In0.3125Al0.6875As0.5625P0.4375/Al0.625Ga0.375As0.875Sb0.125 heterostructure, strained to GaAs (001)
functional: ML-HSE06 with spin–orbit coupling
remark: this method failed a lab check
valence-band edge of the first layer above that of the second layer: -0.44 eV

Sr3Au2Al2O5 (I2_13, cubic), neutral strontium vacancy (VSr), at the Sr-rich extreme
functional: ML-r2SCAN meta-GGA
formation energy: 5.93 eV

cubic Ca3BiN (100)/rhombohedral CuRhO2 (01-12) heterojunction
functional: ML-r²SCAN+rVV10 with HSE06 band edges
valence-band edge of the film above that of the substrate: 1.58 eV

Ca2Ti6O11N2 (Cm, monoclinic)
functional: ML-r²SCANh
remark: without LO-TO splitting
highest Γ-point phonon frequency: 892 1/cm

Gd16MnGe7O40 (P2_1/c, monoclinic)
functional: ML-r2SCAN meta-GGA
ε(0): 16.0

melt-quenched amorphous 34.2P2O5·65.8SiO2
functional: ML-r2SCAN meta-GGA
remark: a learned potential made the glass
zero-frequency dielectric constant: 4.42

Mg2Ti2Ga3WN9 (P2_1, monoclinic)
functional: ML-r2SCAN meta-GGA
high-frequency relative permittivity: 5.98

amorphous As35Sb29Te24Se12
functional: ML-r²SCAN+rVV10
remark: a learned potential made the glass
E: 23.7 GPa

(100)-oriented SmCrB4 surface (Pbam, orthorhombic)
functional: ML-r2SCAN meta-GGA
work function: 3.98 eV

Sr2ZnV2O8 (P21/c)
functional: ML-r2SCAN meta-GGA
ε(0): 11.0

Sr5RuAu4 (P4/mmm, tetragonal)
functional: ML-r2SCAN meta-GGA
incompressibility: 45.1 GPa

YInO3/YIn0.75Lu0.25O3 on Y0.5Bi0.5Ga0.75Lu0.25O3(001)
functional: an ML model of a dielectric-dependent hybrid with spin–orbit coupling
remark: this method failed a lab check
valence-band edge of the first layer above that of the second layer: -0.02 eV

Be4SeS3 (P-43m)
functional: ML-r²SCAN+rVV10
isotope-pure κ_ph at T = 300 K, averaged over directions (BTE, r2SCAN): 86 W m-1 K-1

(10-10)-oriented Mo3SeI7 surface (P6_3mc, hexagonal)
functional: an ML model of the study of adsorption in HSE06+D4 (starting from r²SCAN+rVV10's structures)
ΔE_ads of H (HSE06-D4): 0.72 eV

(110)-oriented Ba3AlGe3 surface (Imm2, orthorhombic)
functional: ML-r2SCAN meta-GGA
surface energy γ: 0.51 J/m^2

SnTa gate electrode on Al2O3
functional: ML-r2SCAN meta-GGA
remark: a learned potential made the glass
unrelaxed work of separation: 0.40 J/m^2

(0001)-oriented Na4NpMoSe7 surface (R3c, rhombohedral), from the bulk band edges
functional: ML-r²SCAN+rVV10
ionization energy: 4.79 eV

Ti4TlRh2S (R3m, rhombohedral)
functional: ML-r²SCAN+rVV10
E_f: -0.76 eV atom⁻¹

MnRuRhAs (F-43m, cubic), pair of Rh_Ru and Ru_Rh antisite defects, charge: 0
functional: ML-r2SCAN meta-GGA
formation energy of a pair of neighbouring anti-site defects: -0.09 eV

neodymium oxycyanamide (Nd2O2(CN2)) (P-3m1, trigonal)
functional: ML-r²SCAN+rVV10
remark: 4f levels left out
predicted E_g: 4.15 eV

Ca2SiO4 (I-4c2), at 300 K
functional: ML-r²SCAN+U
lattice thermal conductivity without isotope scattering: 4.6 W m-1 K-1

Li3AlGeO5 (Pna21)
functional: ML-r2SCAN meta-GGA
valence-band hole effective mass: 7.1 m0

silicon dioxide (SiO2) (P4_12_12, tetragonal), (103) facet, from the bulk band edges
functional: ML-r2SCAN meta-GGA
ionization energy: 9.32 eV

La2NiRh3Sn4 (P-4m2)
functional: ML-r2SCAN meta-GGA
plasma energy: 3.83 eV